Properties predicted by machine learning for known or invented materials (not first-principles results).

interface of β-(Al₀.₃₇₅Ga₀.₆₂₅)₂O₃ with β-(Al₀.₇₅In₀.₂₅)₂O₃, strained to β-Al₁.₂₅Ga₀.₇₅O₃ (001)
functional: an ML model of a dielectric-dependent hybrid + spin-orbit coupling
remark: this method failed a lab check
conduction band step from β-Al₀.₇₅Ga₁.₂₅O₃ to β-Al₁.₅In₀.₅O₃: 0.04 eV

K0.5Ag0.5TaO3/YLuO3 on GdScO3(001)
functional: an ML model of a dielectric-dependent hybrid + spin-orbit coupling
remark: this method failed a lab check
conduction band step from K₀.₅Ag₀.₅TaO₃ to YLuO₃: 3.11 eV

interface of SrHfO₃ with NaTaO₃, strained to PbTiO₃ (001)
functional: an ML model of a dielectric-dependent hybrid + spin-orbit coupling
remark: this method failed a lab check
conduction band step from SrHfO₃ to NaTaO₃: -1.97 eV

interface of KTaO₃ with SrZr₀.₅Hf₀.₅O₃, strained to LaAl₀.₂₅Sc₀.₇₅O₃ (001)
functional: an ML model of a dielectric-dependent hybrid + spin-orbit coupling
remark: this method failed a lab check
conduction band step from KTaO₃ to SrZr₀.₅Hf₀.₅O₃: 2.11 eV

interface of KTaO₃ with La₀.₅Bi₀.₅Al₀.₅Ga₀.₅O₃, strained to SrTiO₃ (001)
functional: an ML model of a dielectric-dependent hybrid + spin-orbit coupling
remark: this method failed a lab check
conduction band step from KTaO₃ to La₀.₅Bi₀.₅Al₀.₅Ga₀.₅O₃: 0.95 eV

interface of Sr₀.₅Pb₀.₅ZrO₃ with BaHf₀.₇₅Sn₀.₂₅O₃, strained to SrTiO₃ (001)
functional: an ML model of a dielectric-dependent hybrid + spin-orbit coupling
remark: this method failed a lab check
conduction band step from Sr₀.₅Pb₀.₅ZrO₃ to BaHf₀.₇₅Sn₀.₂₅O₃: 0.81 eV

interface of β-Al₀.₂₅In₀.₂₅Ga₁.₅O₃ with β-(Al₀.₆₂₅Ga₀.₃₇₅)₂O₃, strained to β-Ga₂O₃ (001)
functional: an ML model of a dielectric-dependent hybrid + spin-orbit coupling
remark: this method failed a lab check
conduction band step from β-Al₀.₂₅In₀.₂₅Ga₁.₅O₃ to β-Al₁.₂₅Ga₀.₇₅O₃: 1.08 eV

interface of SrZrO₃ with SrSnO₃, strained to BiScO₃ (001)
functional: an ML model of a dielectric-dependent hybrid + spin-orbit coupling
remark: this method failed a lab check
conduction band step from SrZrO₃ to SrSnO₃: -1.76 eV

interface of Ba₀.₅Sr₀.₅Ti₀.₅Ge₀.₅O₃ with KTa₀.₂₅Nb₀.₇₅O₃, strained to Ba₀.₅Pb₀.₅Hf₀.₂₅Sn₀.₇₅O₃ (001)
functional: an ML model of a dielectric-dependent hybrid + spin-orbit coupling
remark: this method failed a lab check
conduction band step from Ba₀.₅Sr₀.₅Ti₀.₅Ge₀.₅O₃ to KTa₀.₂₅Nb₀.₇₅O₃: -1.18 eV

interface of β-AlGaO₃ with β-AlIn₀.₅Ga₀.₅O₃, strained to β-Al₀.₅Ga₁.₅O₃ (001)
functional: an ML model of a dielectric-dependent hybrid + spin-orbit coupling
remark: this method failed a lab check
conduction band step from β-AlGaO₃ to β-AlIn₀.₅Ga₀.₅O₃: -0.85 eV

interface of β-Al₀.₂₅In₀.₅Ga₁.₂₅O₃ with β-(Al₀.₃₇₅Ga₀.₆₂₅)₂O₃, strained to β-Ga₂O₃ (001)
functional: an ML model of a dielectric-dependent hybrid + spin-orbit coupling
remark: this method failed a lab check
conduction band step from β-Al₀.₂₅In₀.₅Ga₁.₂₅O₃ to β-Al₀.₇₅Ga₁.₂₅O₃: 0.82 eV

LaLuO3/SrSnO3 on AgNbO3(001)
functional: an ML model of a dielectric-dependent hybrid + spin-orbit coupling
remark: this method failed a lab check
conduction band step from LaLuO₃ to SrSnO₃: -3.21 eV

interface of BaTiO₃ with LaGaO₃, strained to PrScO₃ (001)
functional: an ML model of a dielectric-dependent hybrid + spin-orbit coupling
remark: this method failed a lab check
conduction band step from BaTiO₃ to LaGaO₃: 1.96 eV

interface of Ba₀.₅Sr₀.₅TiO₃ with LaGaO₃, strained to KTa₀.₅Nb₀.₅O₃ (001)
functional: an ML model of a dielectric-dependent hybrid + spin-orbit coupling
remark: this method failed a lab check
conduction band step from Ba₀.₅Sr₀.₅TiO₃ to LaGaO₃: 1.94 eV

YScO3/Ba0.5Sr0.5Sn0.25Ti0.75O3 on KTaO3(001)
functional: an ML model of a dielectric-dependent hybrid + spin-orbit coupling
remark: this method failed a lab check
conduction band step from YScO₃ to Ba₀.₅Sr₀.₅Sn₀.₂₅Ti₀.₇₅O₃: -2.94 eV

interface of KTa₀.₇₅Sb₀.₂₅O₃ with LaGaO₃, strained to Ca₀.₅Pb₀.₅Sn₀.₅Ti₀.₅O₃ (001)
functional: an ML model of a dielectric-dependent hybrid + spin-orbit coupling
remark: this method failed a lab check
conduction band step from KTa₀.₇₅Sb₀.₂₅O₃ to LaGaO₃: 1.80 eV

interface of SrSnO₃ with LaAl₀.₂₅Sc₀.₇₅O₃, strained to Sr₀.₅Pb₀.₅Sn₀.₅Ti₀.₅O₃ (001)
functional: an ML model of a dielectric-dependent hybrid + spin-orbit coupling
remark: this method failed a lab check
conduction band step from SrSnO₃ to LaAl₀.₂₅Sc₀.₇₅O₃: 2.52 eV

interface of Sr₀.₅Pb₀.₅ZrO₃ with BaZr₀.₇₅Hf₀.₂₅O₃, strained to SrHfO₃ (001)
functional: an ML model of a dielectric-dependent hybrid + spin-orbit coupling
remark: this method failed a lab check
conduction band step from Sr₀.₅Pb₀.₅ZrO₃ to BaZr₀.₇₅Hf₀.₂₅O₃: -0.12 eV

interface of LaScO₃ with SrSnO₃, strained to PbZr₀.₅Ti₀.₅O₃ (001)
functional: an ML model of a dielectric-dependent hybrid + spin-orbit coupling
remark: this method failed a lab check
conduction band step from LaScO₃ to SrSnO₃: -2.62 eV

interface of YGaO₃ with LaGaO₃, strained to KTa₀.₅Sb₀.₅O₃ (001)
functional: an ML model of a dielectric-dependent hybrid + spin-orbit coupling
remark: this method failed a lab check
conduction band step from YGaO₃ to LaGaO₃: -0.05 eV

interface of β-Al₀.₅In₀.₅GaO₃ with β-(In₀.₂₅Ga₀.₇₅)₂O₃, strained to β-Al₀.₅Ga₁.₅O₃ (010)
functional: an ML model of a dielectric-dependent hybrid + spin-orbit coupling
remark: this method failed a lab check
conduction band step from β-Al₀.₅In₀.₅GaO₃ to β-In₀.₅Ga₁.₅O₃: -0.39 eV

interface of Ba₀.₅Sr₀.₅ZrO₃ with Sr₀.₅Pb₀.₅SnO₃, strained to SrSnO₃ (001)
functional: an ML model of a dielectric-dependent hybrid + spin-orbit coupling
remark: this method failed a lab check
conduction band step from Ba₀.₅Sr₀.₅ZrO₃ to Sr₀.₅Pb₀.₅SnO₃: -1.41 eV

LaScO3/LaSc0.75Lu0.25O3 on KTaO3(001)
functional: an ML model of a dielectric-dependent hybrid + spin-orbit coupling
remark: this method failed a lab check
conduction band step from LaScO₃ to LaSc₀.₇₅Lu₀.₂₅O₃: 0.17 eV

interface of KTa₀.₅Sb₀.₅O₃ with KNbO₃, strained to CaZr₀.₇₅Ti₀.₂₅O₃ (001)
functional: an ML model of a dielectric-dependent hybrid + spin-orbit coupling
remark: this method failed a lab check
conduction band step from KTa₀.₅Sb₀.₅O₃ to KNbO₃: -1.64 eV